Surrogate-model predictions

Crystal, Case, Functional, Binding energy (positive if they attract) (Fermi level at the conduction band's bottom) [eV]
A-La2O3, defect pair of a Mg-on-La substitution and a Li-on-La substitution, ML-estimated HSE06, 0